A fitted model's guesses for known or invented materials (not first-principles results)

When dilute Be_P in P in P6_3/mmc is calculated with ML-r2SCAN+rVV10, the enthalpy of solution from the pure element is 0.6 eV.